Output of a DFT surrogate for known or invented materials.

Crystal  Space group  Functional  Bulk modulus B0 [GPa]
hexagonal RbCaPdTaO6  P63mc, hexagonal  ML-r²SCAN+rVV10  108
monoclinic Sr2ScAlFe4  C2/m, monoclinic  ML-r²SCAN  45.6
orthorhombic Rh2Sb  Pnma, orthorhombic  ML-r²SCAN  190
Ag2MgScF7  Imm2  ML-r²SCAN+rVV10  75
Ba3In7Sn7BiO15  I4mm  ML-r²SCAN  50.3
tetragonal KAlSi  P4/nmm, tetragonal  ML-r²SCAN+rVV10  27.9
tetragonal SrMgCoH6  P4/nmm, tetragonal  ML-r²SCAN  58
Dy2SbAs  P4/mcc  ML-r²SCAN+rVV10  76